Crystal	Space group	Case	Method	Remark	Result
In₃La₂	P3̄m1	-	ML-DFT-r2SCAN	-	plasma frequency 2.85 eV
WLa₂O₆	I4₁/acd	-	ML-DFT-r2SCAN	-	static permittivity 16.3
cubic GaN(110)/cubic TiPtGe(100) stack	-	-	ML-r2SCAN+rVV10	this method failed a lab check	work of separation 2.25 J/m²
yttrium orthovanadate (YVO₄)	I4₁/a	(112) face	ML-DFT-r2SCAN	-	surface energy 1.03 J/m²
CsCl-type TbZn(110)/TiO₂(101) (I4₁/amd) stack	-	-	ML-r2SCAN+rVV10	this method failed a lab check	work of separation 2.22 J/m²
Sn₃Hg₄Ge₄PdO₂₀	P3	at 300 K	ML-r2SCAN+U	-	isotopically pure lattice thermal conductivity 2.72 W/(m K)
La5Si3N	P4/ncc	(101) surface	ML-DFT-PBEsol	-	surface energy 0.93 J/m²
interface of Zn₀.₁₂₅Cd₀.₁₈₇₅Mg₀.₆₈₇₅Se with Al₀.₈₇₅Ga₀.₁₂₅As₀.₆₈₇₅Sb₀.₃₁₂₅ on a (110) InAs substrate	-	-	ML-HSE06 with spin–orbit coupling	this method failed a lab check	hole barrier from the first layer into the second -1.63 eV
Rh5IrPt2	I4/mmm	-	ML-DFT-r2SCAN	-	energy of formation -0.01 eV per atom
CdBAlO₄	Imma	at 300 K	ML-DFT-r2SCAN	-	isotopically pure lattice thermal conductivity 9.3 W/(m K)
amorphous Ta₀.₅Te₀.₃₃La₀.₁₇O₁.₂₄₅N₀.₆₁₃	-	-	ML-DFT-HSE06	a learned potential made the glass	estimated gap with tail states 3.08 eV
Li₂RbKSe₂	P1̄	-	ML-r2SCAN+rVV10	-	mean electron mass 0.31 electron masses